Estimated by a model fitted to DFT

ML-predicted r2SCAN gives substitutional P on the Zn sublattice diffusing with a Zn vacancy with charge +1 in ZnSe (space group F-43m) (zinc-blende) a kinetic barrier to long-range diffusion of 2.27 eV.